crystal	space group	method	result
Hf3Mn2Zn12Fe14Au	No. 8	ML-r2SCAN	CIE L* 79.4
KGeCl3	No. 160	ML-r2SCAN+rVV10	highest zone-center longitudinal optical phonon frequency 308 1/cm
Sr3Mg2As2Te2	No. 166	ML-r2SCAN+rVV10	tensile modulus 71 GPa
Sc2MnCuC	P4/mmm	ML-r2SCAN	min. plasma freq. 2.74 eV